{"compound": "Mn2ZrSi2", "space_group": "#139", "system": "neutral V_Zr, μ_Zr at the Zr-rich limit", "method": "ML-DFT (r2SCAN)", "formation enthalpy [eV]": 4.35}
{"compound": "AlAs0.4375P0.5625/In0.0625Al0.9375P on Ge(110)", "method": "ML-HSE06 + spin-orbit coupling", "remark": "this method failed a lab check", "conduction band offset E_c(In0.0625Al0.9375P) − E_c(AlAs0.4375P0.5625) [eV]": -0.08}
{"compound": "Sm2Zn6Ge3", "space_group": "P-62m", "method": "ML-DFT (r2SCAN)", "shear modulus [GPa]": 58}
{"compound": "Ir2Si/ZnS(001)", "method": "ML-r2SCAN with HSE06 band edges", "remark": "this method failed a lab check", "n-type Schottky barrier height [eV]": 1.44}
{"compound": "Y2Cu2O5", "space_group": "C2/c", "method": "ML-r2SCAN+U", "shear modulus [GPa]": 58}
{"compound": "amorphous As38Te49S13", "method": "ML-hybrid DFT (HSE06)", "remark": "a learned potential made the glass", "predicted band gap E_g excluding band-tail states [eV]": 1.47}
{"compound": "NiY2O4", "space_group": "#138", "method": "ML-HSE06, on the structure from r2SCAN+U", "high-frequency dielectric constant": 4.08}
{"compound": "cubic CdSe(110) deposited on AuBr(001)", "method": "ML-r2SCAN+rVV10", "remark": "this method failed a lab check", "work per unit area to separate the interface into two free surfaces [J m⁻²]": 0.19}
{"compound": "C4H7F3O", "space_group": "#14", "method": "ML-r2SCAN+rVV10", "effective hole mass [m_0]": 11.3}
{"compound": "4H-SiC–a-Zr0.9Ca0.1O1.9 interface", "method": "ML-r2SCAN with hybrid band edges", "remark": "a learned potential made the glass; this method failed a lab check", "conduction band offset (Zr0.9Ca0.1O1.9 relative to 4H-SiC) [eV]": 0.32}
{"compound": "Na2IrO6H6", "space_group": "#2", "method": "ML-r2SCAN+rVV10", "heat of formation [eV/atom]": -1.22}
{"compound": "PtZn4Ca2Ge3", "space_group": "#42", "method": "ML-DFT (r2SCAN)", "shear modulus [GPa]": 32.0}
{"compound": "CuSbS2(001) deposited on Ge(110)", "method": "ML-r2SCAN+rVV10", "remark": "this method failed a lab check", "work per unit area to separate the interface into two free surfaces [J m⁻²]": 0.90}
{"compound": "TiO2", "space_group": "#15", "system": "(101) facet", "method": "ML-DFT (r2SCAN)", "γ_surf [J m⁻²]": 0.81}
{"compound": "Li2GeO3", "space_group": "#15", "system": "(110) facet", "method": "ML-DFT (r2SCAN)", "γ_surf [J m⁻²]": 0.94}
{"compound": "Bi2Nb3K6Cl3O8", "space_group": "#121", "method": "ML-r2SCAN+rVV10", "shear modulus [GPa]": 21.5}